- CdSiF6 (space group C2/c, no. 15), at 300 kelvin: ML-r²SCAN isotopically pure lattice thermal conductivity 2.0 W/(m K)